# Surrogate-model predictions

With ML-r²SCAN, we obtain for Hf<sub>6</sub>GaPb (Fm-3m, No. 225) a real part of the relative permittivity at 633 nm of -3.2.